ML-r²SCAN+rVV10 predicts that MgCdSi2WSe6S2 in P3m1, trigonal (remark: without LO-TO splitting) has a maximum zone-center phonon frequency (no LO-TO splitting) of 554 cm⁻¹.
ML-r²SCAN predicts that Ni3NbLuBa3O10 in P2_1/m, monoclinic (remark: without LO-TO splitting) has a maximum zone-center phonon frequency (no LO-TO splitting) of 746 cm⁻¹.
ML-r²SCAN predicts that GaIrSi in Cmce, orthorhombic (remark: without LO-TO splitting) has a maximum zone-center phonon frequency (no LO-TO splitting) of 417 cm⁻¹.
ML-r²SCAN predicts that CsMn2AgTe9Pt4 in P-1, triclinic (remark: without LO-TO splitting) has a maximum zone-center phonon frequency (no LO-TO splitting) of 199 cm⁻¹.
ML-r²SCAN predicts that RuSc3S3O3 in Cm, monoclinic (remark: without LO-TO splitting) has a maximum zone-center phonon frequency (no LO-TO splitting) of 585 cm⁻¹.
ML-r²SCAN+U predicts that InWBa4O8 in R3m (remark: without LO-TO splitting) has a maximum zone-center phonon frequency (no LO-TO splitting) of 738 cm⁻¹.
ML-r²SCAN+rVV10 gives MnZnTeO6 in P312, trigonal (remark: without LO-TO splitting) a maximum zone-center phonon frequency (no LO-TO splitting) of 717 cm⁻¹.
ML-r²SCAN+U predicts that Fe2La2As4O11 in I4/mcm, tetragonal (remark: without LO-TO splitting) has a maximum zone-center phonon frequency (no LO-TO splitting) of 824 cm⁻¹.
ML-r²SCAN+U gives Cr3Hf2Sr3F23 in P2_12_12_1, orthorhombic (remark: without LO-TO splitting) a maximum zone-center phonon frequency (no LO-TO splitting) of 675 cm⁻¹.
ML-r²SCAN+rVV10 gives Li2SrBaKF7 in P-1, triclinic (remark: without LO-TO splitting) a maximum zone-center phonon frequency (no LO-TO splitting) of 526 cm⁻¹.
ML-r²SCAN+rVV10 predicts that Zr2CaBa7P8 in P-1, triclinic (remark: without LO-TO splitting) has a maximum zone-center phonon frequency (no LO-TO splitting) of 366 cm⁻¹.
ML-r²SCAN+rVV10 predicts that BiPo2Te3 in Cmcm (remark: without LO-TO splitting) has a maximum zone-center phonon frequency (no LO-TO splitting) of 140 cm⁻¹.